Estimated by a model fitted to DFT

Calculations on Sr hopping between interstitial positions in monoclinic zirconium oxide (+2 charge state) with ML-predicted r2SCAN meta-GGA yield a migration barrier of 2.22 eV.